compound & method & remark & result \\
\hline
GeAsTeSe glass (atomic ratio Ge:As:Te:Se = 25:19:44:12) & ML-r²SCAN+D3 & a learned potential made the glass & formation energy E$_f$ 0.0 eV/atom \\
Ga$_{0.6875}$In$_{0.3125}$As/Al$_{0.3125}$Ga$_{0.6875}$As$_{0.9375}$Sb$_{0.0625}$ heterostructure, pseudomorphic on GaAs(001) & ML-HSE06 with spin–orbit coupling & this method failed a lab check & VBO (In$_{0.3125}$Ga$_{0.6875}$As − Al$_{0.3125}$Ga$_{0.6875}$As$_{0.9375}$Sb$_{0.0625}$) 0.2 eV \\